Values estimated by a neural network for known or invented materials

Ti3Pd5/ZnO(000-1) metal-semiconductor junction; ML-r2SCAN with HSE06 band edges (remark: this method failed a lab check); electron barrier: 0.22 eV
Zr6FeAl2/BeTe(001) metal-semiconductor junction; ML-r2SCAN with HSE06 band edges (remark: this method failed a lab check); electron barrier: 1.55 eV
YZn3/CdTe(001) metal-semiconductor junction; ML-r2SCAN with HSE06 band edges (remark: this method failed a lab check); electron barrier: 0.16 eV
MgIn on Cd2SeTe(001); ML-r2SCAN with HSE06 band edges (remark: this method failed a lab check); electron barrier: -0.30 eV
Be4B on Ge(111); ML-r2SCAN with HSE06 band edges (remark: this method failed a lab check); electron barrier: 0.54 eV
ZrVSi on Si(110); ML-r2SCAN with HSE06 band edges (remark: this method failed a lab check); electron barrier: 0.35 eV
AuZn/GaN(0001) metal-semiconductor junction; ML-r2SCAN with HSE06 band edges (remark: this method failed a lab check); electron barrier: 1.02 eV
TiSb2/InGaAs2(001) metal-semiconductor junction; ML-r2SCAN with HSE06 band edges (remark: this method failed a lab check); electron barrier: -0.10 eV
Ti2In5 on 3C-SiC(001); ML-r2SCAN with HSE06 band edges (remark: this method failed a lab check); electron barrier: 0.40 eV
Hf4CuSi4/AlN(000-1) metal-semiconductor junction; ML-r2SCAN with HSE06 band edges (remark: this method failed a lab check); electron barrier: 2.29 eV
TiB/diamond(111) metal-semiconductor junction; ML-r2SCAN with HSE06 band edges (remark: this method failed a lab check); electron barrier: 4.16 eV
Eu/Ge(110) metal-semiconductor junction; ML-r2SCAN with HSE06 band edges (remark: this method failed a lab check); electron barrier: 0.66 eV
VPd2/AlSb(001) metal-semiconductor junction; ML-r2SCAN with HSE06 band edges (remark: this method failed a lab check); electron barrier: 1.03 eV
IrSn on GaN(10-10); ML-r2SCAN with HSE06 band edges (remark: this method failed a lab check); electron barrier: 1.33 eV
Ta2AlC on Si(111), with segregated Zn; ML-r2SCAN with HSE06 band edges (remark: this method failed a lab check); electron barrier: 0.41 eV
RhPb2/ZnTe(110) metal-semiconductor junction; ML-r2SCAN with HSE06 band edges (remark: this method failed a lab check); electron barrier: 1.24 eV
Ir2P/BAs(001) metal-semiconductor junction; ML-r2SCAN with HSE06 band edges (remark: this method failed a lab check); electron barrier: 1.27 eV
Ni3Sn4/O-terminated diamond(110) metal-semiconductor junction; ML-r2SCAN with HSE06 band edges (remark: this method failed a lab check); electron barrier: 3.92 eV
PdCu/BeTe(001) metal-semiconductor junction; ML-r2SCAN with HSE06 band edges (remark: this method failed a lab check); electron barrier: 1.96 eV
ErPt2/Si(110) metal-semiconductor junction; ML-r2SCAN with HSE06 band edges (remark: this method failed a lab check; 4f levels left out); electron barrier: 0.60 eV
Fe5Si3/Si(001) metal-semiconductor junction, with segregated W; ML-r2SCAN with HSE06 band edges (remark: this method failed a lab check); electron barrier: 0.57 eV
CoIn3/Ge(001) metal-semiconductor junction; ML-r2SCAN with HSE06 band edges (remark: this method failed a lab check); electron barrier: 0.61 eV
Pd/Si(111) metal-semiconductor junction; ML-r2SCAN with HSE06 band edges (remark: this method failed a lab check); electron barrier: 0.58 eV
VNi2Ga/AlSb(001) metal-semiconductor junction; ML-r2SCAN with HSE06 band edges (remark: this method failed a lab check); electron barrier: 0.90 eV
Ti3Au on 6H-SiC(0001); ML-r2SCAN with HSE06 band edges (remark: this method failed a lab check); electron barrier: 0.76 eV
Sc2Sb on 6H-SiC(0001); ML-r2SCAN with HSE06 band edges (remark: this method failed a lab check); electron barrier: 0.86 eV
Zr2Pd/6H-SiC(0001) metal-semiconductor junction; ML-r2SCAN with HSE06 band edges (remark: this method failed a lab check); electron barrier: 0.87 eV
Ti3Ir/4H-SiC(000-1) metal-semiconductor junction; ML-r2SCAN with HSE06 band edges (remark: this method failed a lab check); electron barrier: 1.06 eV
NiSi/O-terminated diamond(001) metal-semiconductor junction; ML-r2SCAN with HSE06 band edges (remark: this method failed a lab check); electron barrier: 3.12 eV
IrSn2 on GaN(0001); ML-r2SCAN with HSE06 band edges (remark: this method failed a lab check); electron barrier: 0.84 eV
YPd3 on H-terminated diamond(001); ML-r2SCAN with HSE06 band edges (remark: this method failed a lab check); electron barrier: 4.07 eV
Hf2Au/ZnO(10-10) metal-semiconductor junction; ML-r2SCAN with HSE06 band edges (remark: this method failed a lab check); electron barrier: -0.30 eV